Output of a DFT surrogate for real and hypothetical materials (not first-principles results).

ML-r²SCAN with hybrid band edges gives an amorphous Si0.1Ge0.9O2/GaN stack (remark: a learned potential made the glass; this method failed a lab check) a conduction-edge offset (Ge0.9Si0.1O2 relative to GaN) of 1.14 eV.

ML-r²SCAN with hybrid band edges gives amorphous Ti1O0.8N0.8 on 4H-SiC (remark: a learned potential made the glass; this method failed a lab check) a conduction-edge offset (Ti1O0.8N0.8 relative to 4H-SiC) of -0.87 eV.

ML-r²SCAN with hybrid band edges predicts that an amorphous Sm0.6Ta0.4O1.9/3C-SiC stack (remark: a learned potential made the glass; this method failed a lab check; 4f levels left out) has a conduction-edge offset (Sm0.6Ta0.4O1.9 relative to 3C-SiC) of 2.39 eV.

ML-r²SCAN with hybrid band edges gives amorphous PTaO5 on GaN (remark: a learned potential made the glass; this method failed a lab check) a conduction-edge offset (PTaO5 relative to GaN) of 2.06 eV.

ML-r²SCAN with hybrid band edges gives an amorphous Sn0.8Si0.2O1.22N0.52/single-layer MoS2 stack (remark: a learned potential made the glass; this method failed a lab check) a conduction-edge offset (Sn0.8Si0.2O1.22N0.52 relative to MoS2) of -0.02 eV.

ML-r²SCAN with hybrid band edges gives amorphous Al1O1.29N0.14 on InP (remark: a learned potential made the glass; this method failed a lab check) a conduction-edge offset (Al1O1.29N0.14 relative to InP) of 2.71 eV.

ML-r²SCAN with hybrid band edges gives an amorphous La0.8Tm0.2O1.5/Ge stack (remark: a learned potential made the glass; this method failed a lab check; 4f levels left out) a conduction-edge offset (La0.8Tm0.2O1.5 relative to Ge) of 2.77 eV.

ML-r²SCAN with hybrid band edges predicts that an amorphous La0.8B0.2O1.29N0.14/Si3Ge stack (remark: a learned potential made the glass; this method failed a lab check) has a conduction-edge offset (La0.8B0.2O1.29N0.14 relative to Si3Ge) of 1.96 eV.

ML-r²SCAN with hybrid band edges predicts that amorphous Ti0.6Y0.4O1.31N0.33 on GaN (remark: a learned potential made the glass; this method failed a lab check) has a conduction-edge offset (Ti0.6Y0.4O1.31N0.33 relative to GaN) of 0.62 eV.

ML-r²SCAN with hybrid band edges predicts that amorphous Be0.6Hf0.4O1.4 on SiGe (remark: a learned potential made the glass; this method failed a lab check) has a conduction-edge offset (Be0.6Hf0.4O1.4 relative to SiGe) of 2.55 eV.

ML-r²SCAN with hybrid band edges predicts that an amorphous Hf0.8Al0.2O1.38N0.35/GaN stack (remark: a learned potential made the glass; this method failed a lab check) has a conduction-edge offset (Hf0.8Al0.2O1.38N0.35 relative to GaN) of 1.45 eV.

ML-r²SCAN with hybrid band edges predicts that amorphous GeSiO4 on Ge7Sn (remark: a learned potential made the glass; this method failed a lab check) has a conduction-edge offset (GeSiO4 relative to Ge7Sn) of 3.02 eV.

ML-r²SCAN with hybrid band edges gives an amorphous Mg0.9Ta0.1O0.7P0.3/InGaAs2 stack (remark: a learned potential made the glass; this method failed a lab check) a conduction-edge offset (Mg0.9Ta0.1O0.7P0.3 relative to InGaAs2) of 2.01 eV.

ML-r²SCAN with hybrid band edges gives an amorphous Sc0.7Mg0.3O0.82N0.35/4H-SiC stack (remark: a learned potential made the glass; this method failed a lab check) a conduction-edge offset (Sc0.7Mg0.3O0.82N0.35 relative to 4H-SiC) of 0.08 eV.

ML-r²SCAN with hybrid band edges predicts that an amorphous PrErO3/GaN stack (remark: a learned potential made the glass; this method failed a lab check; 4f levels left out) has a conduction-edge offset (PrErO3 relative to GaN) of 1.42 eV.

ML-r²SCAN with hybrid band edges predicts that an amorphous Ga2Sn2O7/4H-SiC stack (remark: a learned potential made the glass; this method failed a lab check) has a conduction-edge offset (Ga2Sn2O7 relative to 4H-SiC) of -1.77 eV.

ML-r²SCAN with hybrid band edges gives an amorphous Sc0.7Nd0.3O1.5/GaN stack (remark: a learned potential made the glass; this method failed a lab check; 4f levels left out) a conduction-edge offset (Sc0.7Nd0.3O1.5 relative to GaN) of 1.63 eV.

ML-r²SCAN with hybrid band edges predicts that an amorphous CaMgO2/Si stack (remark: a learned potential made the glass; this method failed a lab check) has a conduction-edge offset (CaMgO2 relative to Si) of 1.31 eV.

ML-r²SCAN with hybrid band edges gives amorphous La0.9Be0.1O1.45 on GaN (remark: a learned potential made the glass; this method failed a lab check) a conduction-edge offset (La0.9Be0.1O1.45 relative to GaN) of 1.75 eV.

ML-r²SCAN with hybrid band edges gives amorphous Si0.8Dy0.2O1.9 on monolayer WS2 (remark: a learned potential made the glass; this method failed a lab check; 4f levels left out) a conduction-edge offset (Si0.8Dy0.2O1.9 relative to WS2) of 2.44 eV.

ML-r²SCAN with hybrid band edges predicts that an amorphous LaPO4/SiGe3 stack (remark: a learned potential made the glass; this method failed a lab check) has a conduction-edge offset (LaPO4 relative to SiGe3) of 3.67 eV.

ML-r²SCAN with hybrid band edges predicts that an amorphous P0.7In0.3O2.2/Si stack (remark: a learned potential made the glass; this method failed a lab check) has a conduction-edge offset (P0.7In0.3O2.2 relative to Si) of 2.00 eV.

ML-r²SCAN with hybrid band edges predicts that an amorphous AlErO3/GaAs stack (remark: a learned potential made the glass; this method failed a lab check; 4f levels left out) has a conduction-edge offset (AlErO3 relative to GaAs) of 2.15 eV.

ML-r²SCAN with hybrid band edges predicts that an amorphous Pr0.8Mg0.2O1.4/single-layer WSe2 stack (remark: a learned potential made the glass; this method failed a lab check; 4f levels left out) has a conduction-edge offset (Pr0.8Mg0.2O1.4 relative to WSe2) of 2.89 eV.